Estimates, from a fitted model

# ML-estimated volume per atom [Å³]; ML-estimated melting temperature [K]; ML-estimated thermal conductivity k [W/(m K)]; ML-estimated Debye temperature θ_D [kelvin]
Cs₃NdWS₃O₁₅: 17.19 1051 1.16 238
P₆H₂Pb₄Se₃O₂₆: 13.16 967 1.09 293
K2Y2Ti3O10 (I4/mmm): 12.63 1878 2.25 542
LaYb0.3Er0.7O3: 15.05 2486 2.59 384
Ti₂B₃Pd₉: 12.97 1514 16.0 302
AsBeCrO₅: 10.89 1747 7.7 617
Ca6In5N (R-3c): 26.9 1191 13.4 260
FeGe₂H₄IN₅: 13.61 857 3.05 312
Ca₅Cd₂Sb₅F: 26.9 1403 1.04 238
AlB: 10.41 1506 179 745
Sr₃As₂Si₂: 27.7 1457 2.02 275
triclinic CaCdP₂O₇ (P1̄): 12.21 1445 2.17 443
SrErFeCuO₅: 12.05 1758 4.16 414
Cu₄H₄FeN₄O₂Se: 11.83 731 2.18 302
Tb₂Te₄Se₀.₈S₀.₂O₁₄: 14.88 1148 1.09 274
intermetallic BaCaPb: 38.4 1378 0.94 169
La₂B₅H₉Ba₄O₁₅: 12.11 1145 1.58 330
Mg6FeC2N7: 11.84 1572 4.77 547
bismuth iron chloride (BiFeCl₆): 26.6 585 0.91 170
K3Sb2Br3O9F6: 17.28 612 0.90 210
tetragonal lanthanum iridium sulfide (La₂Ir₂S) (P4₂/mnm): 22.5 1898 4.84 198
intermetallic NbCuSn: 17.20 1436 7.7 308
InGaZn₂STe₄: 28.6 1172 1.62 210
orthorhombic ordered BaAl₀.₈Ga₁.₂ (Pmmn): 28.8 1129 6.9 235
Ba3Sc2P6H6O18: 13.28 1154 2.06 364
CsH3F4: 14.86 312 1.15 179
praseodymium zinc vanadium oxide (Pr₂ZnVO₆): 12.04 1888 2.15 407
La6Sr5Al6Fe2O25: 12.39 1958 2.79 502
As₈Te₇: 26.5 737 1.29 204
YbH₄Br₃O₁₁: 12.93 597 1.59 267
EuPbTe₂TcO₆: 17.21 1140 1.44 228
Mg0.85Co0.15Bi2F12: 14.30 586 1.44 233